Surrogate-model predictions

Formula & Symmetry & Case & Method & Remark & Result \\
\hline
diamond cubic Si & Fd-3m & Ag on Si's site next to O on Si's site & estimated HSE06 & shallow levels aren't counted & transition level below conduction band (+1/0) 0.8 eV \\
baddeleyite (ZrO$_{2}$) & - & pair made of the Be interstitial and Sr on the Zr site ($\mathrm{Be_{i}}$–$\mathrm{Sr_{Zr}}$) & estimated HSE06 & shallow levels aren't counted & transition level above valence band (+2/0) 0.87 eV \\
monoclinic HfO2 & P21/c & As on O's site next to Sr on Hf's site & ML-predicted HSE06 & - & binding energy (positive if they attract) (As_O(+5) + Sr_Hf(-2) → As_O–Sr_Hf(+3)) 3.34 eV \\